amorphous SiO₂–HfO₂ dielectric stack incorporating a layer of Lu–W–O with cation fractions of 50% Lu and 50% W by ML-r2SCAN (remark: a learned potential made the glass; this method failed a lab check; the HfO2 is largely crystalline) -> shift in threshold voltage -0.099 V
amorphous SiO2/HfO2 with an oxide layer of 50% Ag and 50% Tm by ML-r2SCAN (remark: a learned potential made the glass; this method failed a lab check; the HfO2 is largely crystalline) -> shift in threshold voltage -0.814 V
amorphous SiO₂–HfO₂ dielectric stack incorporating a layer of V–Li–O with cation fractions of 75% V and 25% Li by ML-r2SCAN (remark: a learned potential made the glass; this method failed a lab check; the HfO2 is largely crystalline) -> shift in threshold voltage -0.522 V
amorphous SiO2/HfO2 with an oxide layer of 75% Po and 25% Be by ML-r2SCAN (remark: a learned potential made the glass; this method failed a lab check; the HfO2 is largely crystalline) -> shift in threshold voltage -0.777 V
amorphous SiO₂–HfO₂ dielectric stack incorporating a layer of La–Ce–O with cation fractions of 75% La and 25% Ce by ML-r2SCAN (remark: a learned potential made the glass; this method failed a lab check; the HfO2 is largely crystalline) -> shift in threshold voltage -0.578 V
amorphous SiO₂–HfO₂ dielectric stack incorporating a layer of La–Ta–O with cation fractions of 50% La and 50% Ta by ML-r2SCAN (remark: a learned potential made the glass; this method failed a lab check; the HfO2 is largely crystalline) -> shift in threshold voltage -0.363 V
amorphous SiO₂–HfO₂ dielectric stack incorporating a layer of Ti–Na–O with cation fractions of 75% Ti and 25% Na by ML-r2SCAN (remark: a learned potential made the glass; this method failed a lab check; the HfO2 is largely crystalline) -> shift in threshold voltage -0.597 V
amorphous SiO₂–HfO₂ dielectric stack incorporating a layer of Nb–Y–O with cation fractions of 50% Nb and 50% Y by ML-r2SCAN (remark: a learned potential made the glass; this method failed a lab check; the HfO2 is largely crystalline) -> shift in threshold voltage -0.198 V
amorphous SiO₂–HfO₂ dielectric stack incorporating a layer of Ag–Sr–O with cation fractions of 75% Ag and 25% Sr by ML-r2SCAN (remark: a learned potential made the glass; this method failed a lab check; the HfO2 is largely crystalline) -> shift in threshold voltage -1.058 V
amorphous SiO2/HfO2 with an oxide layer of 50% Ba and 50% Lu by ML-r2SCAN (remark: a learned potential made the glass; this method failed a lab check; the HfO2 is largely crystalline) -> shift in threshold voltage -0.869 V
amorphous SiO₂–HfO₂ dielectric stack incorporating a layer of Dy–Lu–O with cation fractions of 50% Dy and 50% Lu by ML-r2SCAN (remark: a learned potential made the glass; this method failed a lab check; the HfO2 is largely crystalline) -> shift in threshold voltage -0.309 V
amorphous SiO₂–HfO₂ dielectric stack incorporating a layer of Nb–Be–O with cation fractions of 75% Nb and 25% Be by ML-r2SCAN (remark: a learned potential made the glass; this method failed a lab check; the HfO2 is largely crystalline) -> shift in threshold voltage -0.119 V
amorphous SiO₂–HfO₂ dielectric stack incorporating a layer of Li–Zr–O with cation fractions of 75% Li and 25% Zr by ML-r2SCAN (remark: a learned potential made the glass; this method failed a lab check; the HfO2 is largely crystalline) -> shift in threshold voltage -0.739 V
amorphous SiO₂–HfO₂ dielectric stack incorporating a layer of Be–Nb–O with cation fractions of 75% Be and 25% Nb by ML-r2SCAN (remark: a learned potential made the glass; this method failed a lab check; the HfO2 is largely crystalline) -> shift in threshold voltage 0.086 V
amorphous SiO₂–HfO₂ dielectric stack incorporating a layer of Sc–W–O with cation fractions of 50% Sc and 50% W by ML-r2SCAN (remark: a learned potential made the glass; this method failed a lab check; the HfO2 is largely crystalline) -> shift in threshold voltage -0.140 V
amorphous SiO2/HfO2 with an oxide layer of 50% Dy and 50% W by ML-r2SCAN (remark: a learned potential made the glass; this method failed a lab check; the HfO2 is largely crystalline) -> shift in threshold voltage -0.214 V
amorphous SiO₂–HfO₂ dielectric stack incorporating a layer of Po–Dy–O with cation fractions of 75% Po and 25% Dy by ML-r2SCAN (remark: a learned potential made the glass; this method failed a lab check; the HfO2 is largely crystalline) -> shift in threshold voltage -0.785 V
amorphous SiO₂–HfO₂ dielectric stack incorporating a layer of In–Nb–O with cation fractions of 50% In and 50% Nb by ML-r2SCAN (remark: a learned potential made the glass; this method failed a lab check; the HfO2 is largely crystalline) -> shift in threshold voltage -0.139 V
amorphous SiO₂–HfO₂ dielectric stack incorporating a layer of Ti–Ge–O with cation fractions of 75% Ti and 25% Ge by ML-r2SCAN (remark: a learned potential made the glass; this method failed a lab check; the HfO2 is largely crystalline) -> shift in threshold voltage -0.081 V
amorphous SiO₂–HfO₂ dielectric stack incorporating a layer of Ti–Nb–O with cation fractions of 75% Ti and 25% Nb by ML-r2SCAN (remark: a learned potential made the glass; this method failed a lab check; the HfO2 is largely crystalline) -> shift in threshold voltage -0.121 V
amorphous SiO₂–HfO₂ dielectric stack incorporating a layer of Gd–V–O with cation fractions of 50% Gd and 50% V by ML-r2SCAN (remark: a learned potential made the glass; this method failed a lab check; the HfO2 is largely crystalline) -> shift in threshold voltage -0.259 V
a-SiO₂/SnO_x/a-HfO₂ (3.6×10¹⁴ Sn atoms/cm² in the interlayer) by ML-r2SCAN (remark: a learned potential made the glass; this method failed a lab check; the HfO2 is largely crystalline) -> shift in threshold voltage -0.016 V
amorphous SiO₂–HfO₂ dielectric stack incorporating a layer of Ge–V–O with cation fractions of 50% Ge and 50% V by ML-r2SCAN (remark: a learned potential made the glass; this method failed a lab check; the HfO2 is largely crystalline) -> shift in threshold voltage -0.179 V
amorphous SiO2/HfO2 with an oxide layer of 75% P and 25% Th by ML-r2SCAN (remark: a learned potential made the glass; this method failed a lab check; the HfO2 is largely crystalline) -> shift in threshold voltage -0.512 V
amorphous SiO₂–HfO₂ dielectric stack incorporating a layer of Pa–Bi–O with cation fractions of 75% Pa and 25% Bi by ML-r2SCAN (remark: a learned potential made the glass; this method failed a lab check; the HfO2 is largely crystalline) -> shift in threshold voltage -0.317 V
a-SiO₂/UO_x/a-HfO₂ (3.6×10¹⁴ U atoms/cm² in the interlayer) by ML-r2SCAN (remark: a learned potential made the glass; this method failed a lab check; the HfO2 is largely crystalline) -> shift in threshold voltage -0.257 V
amorphous SiO₂–HfO₂ dielectric stack incorporating a layer of In–Te–O with cation fractions of 75% In and 25% Te by ML-r2SCAN (remark: a learned potential made the glass; this method failed a lab check; the HfO2 is largely crystalline) -> shift in threshold voltage -0.254 V
amorphous SiO₂–HfO₂ dielectric stack incorporating a layer of P–W–O with cation fractions of 75% P and 25% W by ML-r2SCAN (remark: a learned potential made the glass; this method failed a lab check; the HfO2 is largely crystalline) -> shift in threshold voltage -0.462 V
amorphous SiO2/HfO2 with an oxide layer of 75% Dy and 25% Lu by ML-r2SCAN (remark: a learned potential made the glass; this method failed a lab check; the HfO2 is largely crystalline) -> shift in threshold voltage -0.346 V
amorphous SiO₂–HfO₂ dielectric stack incorporating a layer of Tc–Zr–O with cation fractions of 50% Tc and 50% Zr by ML-r2SCAN (remark: a learned potential made the glass; this method failed a lab check; the HfO2 is largely crystalline) -> shift in threshold voltage -0.204 V
amorphous SiO₂–HfO₂ dielectric stack incorporating a layer of Sn–V–O with cation fractions of 75% Sn and 25% V by ML-r2SCAN (remark: a learned potential made the glass; this method failed a lab check; the HfO2 is largely crystalline) -> shift in threshold voltage -0.080 V
amorphous SiO₂–HfO₂ dielectric stack incorporating a layer of V–Po–O with cation fractions of 75% V and 25% Po by ML-r2SCAN (remark: a learned potential made the glass; this method failed a lab check; the HfO2 is largely crystalline) -> shift in threshold voltage -0.601 V